Estimates for ideal, clean interfaces

ML-predicted r2SCAN+rVV10 gives TiB(101)/Li₂PdO₂(001) (remark: this method failed a lab check: work of separation) a work of separation of 3.39 J/m². ML-predicted r2SCAN+rVV10 predicts that Nb(110) deposited on Sr-ended SrZrO₃(101) (remark: this method failed a lab check: a work of adhesion's change between two substrates) has a work of separation of 1.22 J/m². ML-predicted r2SCAN+rVV10 gives MoO₃(100)/AlNbO₄(20-1) a work of separation of 0.33 J/m². ML-predicted r2SCAN+rVV10 gives Pm-3m ZrRu(110) on I4/mmm Sr2TiO4(001) (remark: this method failed a lab check: work of separation) a work of separation of 1.3 J/m².